YAuOSe (space group Cmme)
functional: ML-r²SCAN
B$_0$: 88 GPa

NiAsSb (space group P2$_1$3), (100) facet
functional: ML-RPBE
O adsorption energy (RPBE): 1.23 eV

AlB2-type YSi$_2$(10$\bar{1}$1)/tetragonal SrO$_2$(001)
functional: ML-r²SCAN+rVV10
remark: this method failed a lab check
separation work: 4.59 J/m2

Pd3Pb on Si(110)
functional: ML-r²SCAN
interfacial energy γ: -0.68 J/m2

Ca$_2$ScLaO$_5$ (space group Ima2), antisite lanthanum on the scandium sublattice (LaSc), in the growth that favours it most
functional: ML-r²SCAN with HSE06 band edges
remark: further charges may be stable
defect formation energy E^f for a mid-gap Fermi level: 1.32 eV

Sr$_6$Sn$_2$NS (space group Fm$\bar{3}$m)
functional: ML-r²SCAN+rVV10
enthalpy of formation: -1.10 eV per atom

Si$_2$TeS$_3$ (space group P2$_1$/c), neutral tellurium vacancy (VTe), Te-rich
functional: ML-r²SCAN+rVV10
E$_{form}$: 1.68 eV

Zr$_5$LuGe$_{12}$ (space group C2/m)
functional: ML-r²SCAN
modulus of elasticity in shear: 76 GPa

Ca$_2$Zn$_5$Sn (space group Cmcm), (170) facet
functional: ML-r²SCAN
work function φ: 3.59 eV

AlAgHg$_2$S$_4$ (space group Pmn2$_1$), neutral silver vacancy (VAg), Ag-rich
functional: ML-r²SCAN+rVV10
E$_{form}$: 1.24 eV

Mg$_7$V$_2$Cd$_2$W$_2$O$_{20}$ (space group P$\bar{4}$m2)
functional: ML-r²SCAN
electron effective mass m*: 4.0 m₀

Sc$_2$NbZn$_6$Cd$_9$In$_3$ (space group P321)
functional: ML-r²SCAN
modulus of elasticity in shear: 28.9 GPa

Ba$_4$Pa$_3$NbO$_{12}$ (space group Im$\bar{3}$m)
functional: ML-r²SCAN
estimated band-gap energy: 0.00 eV

fcc Ag(110)/pyrochlore Lu$_2$Sn$_2$O$_7$(110) contact
functional: ML-r²SCAN+rVV10 with HSE06 band edges
remark: this method failed a lab check
Schottky barrier Φ$_n$: 1.37 eV

AgMg(110)/Al$_2$O$_3$(01$\bar{1}$2) (corundum type) stack
functional: ML-r²SCAN+rVV10
remark: this method failed a lab check
ideal work of separation (W$_{sep}$): 1.25 J/m2

inverse trirutile Cr$_2$MoO$_6$, (001) facet
functional: an ML model of the study of adsorption in HSE06 (starting from r²SCAN's structures)
hybrid-DFT (HSE06) adsorption energy for *H: -0.81 eV

Cd(0001) on Ti2N(110) (anti-rutile structure)
functional: ML-r²SCAN+rVV10
remark: this method failed a lab check
ideal work of separation (W$_{sep}$): 2.43 J/m2

KInN (space group C2/m), (001) surface
functional: ML-r²SCAN
γ$_{surf}$: 0.28 J/m2

Pt, dilute W impurity
functional: ML-r²SCAN
E$_{sol}$ relative to the pure solute element: -1.91 eV

YMnBi$_2$ (space group P4/nmm), (100) facet
functional: ML-r²SCAN
γ$_{surf}$: 0.71 J/m2

Ba7Ca2Mn5O20 (space group Amm2), (011) surface, from the bulk band edges
functional: ML-r²SCAN+U
ionization energy: 4.10 eV

Bi(0001)/rock salt-structured ScN(001) stack
functional: ML-r²SCAN+rVV10
remark: this method failed a lab check
ideal work of separation (W$_{sep}$): 0.48 J/m2

La$_3$PtCu$_3$ (space group Imm2)
functional: ML-r²SCAN
enthalpy of formation: -0.44 eV per atom

CaLa$_2$Te$_3$ (space group P$\bar{3}$m1)
functional: ML-HSE
estimated band-gap energy: 0.00 eV